Estimates, from a fitted model

For each compound: ML-estimated lowest direct gap [eV]; ML-estimated melting temperature T_m [K]
In6 Mg1 Se4 Te6 is 1.59 1087
AlSb3N3Br3Fe6 is 1.04 1194
SrTmAgS3 is 2.94 1574
Ge0.16Sn0.84S is 1.35 946
MgHoFeSe3 is 1.39 1459
Cs6 In5 P4 Sb3 is 1.31 992
Cd0.38Mg0.62O is 4.39 2132
CdS0.4Te0.6 is 1.64 1340
Bi5 Ho3 O12 is 3.47 1522
orthorhombic Ca2 Cs2 Mo3 O12 (P2_12_12_1, No. 19) is 4.98 1226
monoclinic C3 N3 Pd1 (Cm, No. 8) is 4.06 494
Ag1 S3 Sb1 is 1.67 758
Bi2 C3 I9 N3 Na18 is 2.78 815
TcAgS4 (I41/a) is 1.32 980
N2 S1 is 4.34 283
Bi1 Ir1 Ti1 is 1.82 1700
Ta0.65Hf0.5P0.35O1.5 is 1.17 2397
AlBC5H5OCl6 is 5.23 391
Rb4SnP4S12 is 2.88 817
La2 Ni1 O6 Pd1 is 2.12 1893
P3 Ru1 Si3 is 1.84 1579
Ir1 P3 Tl3 is 0.77 879
Ge0.2C0.8 is 4.96 2071
Se3 Sn1 is 1.22 851